compound  method  remark  unrelaxed interfacial separation energy per unit area [J/m^2]
interface between PbTc and a-SiO$_2$  ML-DFT-r2SCAN  a learned potential made the glass  0.06
interface between Sc$_3$Si and a-HfO$_2$  ML-DFT-r2SCAN  a learned potential made the glass  3.92
Ti3Cd on amorphous ZrO2  ML-DFT-r2SCAN  a learned potential made the glass  3.44
crystalline IrTa on amorphous HfSiO4  ML-DFT-r2SCAN  a learned potential made the glass  2.54
interface between Ru$_3$Bi and a-HfO$_2$  ML-DFT-r2SCAN  a learned potential made the glass  0.23
interface between crystalline Ti$_3$HfN$_4$ and a-HfO$_2$, interfacial oxygen 2 nm⁻²  ML-DFT-r2SCAN  a learned potential made the glass  3.53
interface between La$_3$Pt and a-SiO$_2$  ML-DFT-r2SCAN  a learned potential made the glass  2.75
IrZn on amorphous Al2O3  ML-DFT-r2SCAN  a learned potential made the glass  1.19
interface between WIr and a-Al$_2$O$_3$  ML-DFT-r2SCAN  a learned potential made the glass  2.26
interface between BaBi and a-SiO$_2$  ML-DFT-r2SCAN  a learned potential made the glass  1.30
interface between crystalline NbTaN$_2$ and a-ZrO$_2$  ML-DFT-r2SCAN  a learned potential made the glass  2.14
interface between W$_3$Zr and a-SiO$_2$  ML-DFT-r2SCAN  a learned potential made the glass  2.41
interface between Lu$_3$La and a-HfO$_2$  ML-DFT-r2SCAN  a learned potential made the glass  3.89
interface between FeIn and a-Al$_2$O$_3$, interfacial oxygen 7 nm⁻²  ML-DFT-r2SCAN  a learned potential made the glass  1.98
interface between crystalline WZr and a-ZrO$_2$  ML-DFT-r2SCAN  a learned potential made the glass  4.07
interface between crystalline Nb$_3$Re and a-HfO$_2$  ML-DFT-r2SCAN  a learned potential made the glass  3.21
interface between largely disordered CrMg and a-Al$_2$O$_3$, interfacial oxygen 7 nm⁻²  ML-DFT-r2SCAN  a learned potential made the glass  2.62
interface between Si$_3$Ta and a-HfO$_2$, interfacial oxygen 2 nm⁻²  ML-DFT-r2SCAN  a learned potential made the glass  2.58
interface between HfPb and a-HfO$_2$  ML-DFT-r2SCAN  a learned potential made the glass  1.51
interface between MnPt and a-ZrO$_2$, interfacial oxygen 4.5 nm⁻²  ML-DFT-r2SCAN  a learned potential made the glass  3.05
largely disordered ScSr on amorphous HfO2 with 2 O/nm² between them  ML-DFT-r2SCAN  a learned potential made the glass  3.66
interface between crystalline Ta$_3$WC$_4$ and a-Al$_2$O$_3$, interfacial oxygen 2 nm⁻²  ML-DFT-r2SCAN  a learned potential made the glass  2.88
largely disordered AuTl on amorphous HfO2  ML-DFT-r2SCAN  a learned potential made the glass  0.40
interface between LuW and a-HfSiO$_4$, interfacial oxygen 4.5 nm⁻²  ML-DFT-r2SCAN  a learned potential made the glass  2.64
V3Nb on amorphous ZrO2  ML-DFT-r2SCAN  a learned potential made the glass  3.83
interface between crystalline NiNb and a-HfSiO$_4$  ML-DFT-r2SCAN  a learned potential made the glass  2.21
interface between largely disordered In$_3$Pb and a-Al$_2$O$_3$, interfacial oxygen 7 nm⁻²  ML-DFT-r2SCAN  a learned potential made the glass  2.58
Ti3Cu on amorphous Al2O3  ML-DFT-r2SCAN  a learned potential made the glass  3.44
interface between CdTi and a-HfO$_2$  ML-DFT-r2SCAN  a learned potential made the glass  2.07
interface between CdSi and a-ZrO$_2$  ML-DFT-r2SCAN  a learned potential made the glass  1.04
largely disordered NiSr on amorphous HfSiO4 with 4.5 O/nm² between them  ML-DFT-r2SCAN  a learned potential made the glass  2.22
interface between crystalline Ru$_3$Ir and a-HfO$_2$  ML-DFT-r2SCAN  a learned potential made the glass  1.55